Estimates, from a fitted model

Columns: ML-estimated enthalpy of formation from the elements [eV per atom]; ML-estimated volume per atom [Å³]; ML-estimated melting point [kelvin]; ML-estimated polycrystalline shear modulus [GPa]; ML-estimated bulk modulus K [GPa]
Re3O7I7 (P31c) -0.91 26.5 655 10.8 18
CsNiS2 (R-3m) -0.83 28.0 1119 10.5 22
Cs3Sb2Br7.4I1.6 -1.25 39.5 906 7.3 13
NaH2PO3 -1.78 11.31 647 16.0 28
GaAuI6 -0.35 39.8 518 6.2 11
AlB3H6O9 -2.04 8.46 648 29.4 40
DyIn2Ni -0.53 20.4 1376 43.3 90
GaFe2 -0.13 12.48 1352 62 140
LaCd6CuNi3Sn -0.24 18.66 1114 39.0 80
As2F7 (P2_1/m) -2.18 15.85 281 7.2 10
P2S3 -0.25 23.1 576 11.0 14
Ba5SrWO9 -2.95 17.90 1914 35.9 80
CClP 0.25 24.2 324 4.09 7.4
VFe4O7 -1.87 10.66 1630 52 160
Li4ZnCr2SiO11 -2.18 11.28 1055 34.0 68
TiSn3 -0.27 22.1 1089 37.9 80